compound  symmetry  theory  zero point energy [meV/atom]
Zn3OF4  P213  ML-DFT (r2SCAN)  50.4